Wherever a method is named below, the value is a machine-learned estimate of what it would give, not a calculation or measurement. Some random noise has been added.

The surrogate r2SCAN number for the relaxed work of adhesion of the Cu3Au(111)/ZrO2(101) (tetragonal zirconia structure) boundary decorated with Cl at a dose of 3.7e14 cm^-2 (remark: not checked against measurements) is 0.0 J/m².
In the surrogate HSE06 description of Ge (Fd-3m) containing O at an interstitial site attached to a cluster of four Sn substituted next to a vacancy, the sequential binding energy (energy with which the preformed neutral cluster holds one further neutral interstitial) is about 1.3 eV.
We report the surrogate r2SCAN interfacial segregation energy (energy at the preferred interface site, taking the semiconductor interior as zero) for In (body-centred tetragonal) on Ge(111) with a single Co interstitial at the interface (remark: an idealized interface) as about -1.7 eV.
The surrogate r2SCAN+rVV10 data give the work of separation (relaxed, with the impurity staying on whichever surface gives the lower energy) for the Nb(110)/baddeleyite-type HfO2(-111) interface with 5.7 B atoms per square nanometre (remark: this method failed a lab check: a work of adhesion's change between two substrates) as 1.6 J/m2.
Property: binding energy (separated minus paired, all defects neutral); system: a pair of adjacent defects in CeO2 comprising the Nb interstitial and the Si-on-Ce substitution; surrogate HSE06 value: 2.2 eV.
We report the surrogate r2SCAN relaxed work of adhesion for Sr(001) in contact with Ti-ended Ti5Si3(0001) (Mn5Si3 structure) across an interface containing 5.6 O atoms per square nanometre (remark: not checked against measurements) as 1.37 J/m².
When an interstitial vanadium atom with one Na atom in an interstitial position as its nearest neighbour in silicon is treated with surrogate HSE06, the neutral-pair binding energy is about 0.9 eV.
For an extra Hf atom between lattice sites placed at the CaSi-on-Si(110) interface (remark: an idealized interface), the segregation energy per dopant atom expected from surrogate r2SCAN is -0.9 eV.
For the association energy (energy released on pairing, with all species neutral) of an empty Ge lattice site next to an interstitial C atom in rutile GeO2, surrogate HSE06 yields 8.5 eV.
With exchange and correlation described by surrogate r2SCAN, the segregation energy for Sn on a host lattice site at the interface of TaGe2 on Ge(110) (remark: an idealized interface) is -0.33 eV.
The surrogate r2SCAN+rVV10 result for the relaxed work of separation (cost per unit area of detaching the film, with the impurity on the more favourable face) of Ir(111) in contact with antifluorite-type Na2O(111) across an interface containing 0.67 ML of O (remark: this method failed a lab check: a work of adhesion's change between two substrates) is 1.0 J/m².
Result for Mo(110) in contact with Si-ended FeSi-type CoSi(111) across an interface containing H at 11.1 atoms per nm² (remark: not checked against measurements), surrogate r2SCAN level, work of adhesion (energy per area to part the interface into relaxed surfaces, leaving the impurity where the energy is lower): 2.3 J/m2.
Our surrogate HSE06 estimate of the neutral complex binding energy for SiGe containing Ta occupying one Si site and a single B interstitial as nearest neighbours is about 1.70 eV.
For an extra Sc atom between lattice sites where Ir2Si meets Ge(111) (remark: an idealized interface), the energy of segregation (dopant at the optimal interface site minus dopant in the semiconductor) expected from surrogate r2SCAN is -3.3 eV.
For interstitial Hf as a nearest neighbour of Ag on the Ge sublattice in Ge (Fd-3m), the pairing energy (isolated neutral defects minus neutral pair, positive if bound) expected from surrogate HSE06 is about 1.9 eV.
Entry for a single Be atom replacing Si at the CuAl/Si(111) interface (remark: an idealized interface): surrogate r2SCAN dopant segregation energy = -1.41 eV.
This section concerns an interface between Ba and Si(001) containing Pd at an interstitial site (remark: an idealized interface), whose interfacial dopant segregation energy in surrogate r2SCAN is -2.6 eV.
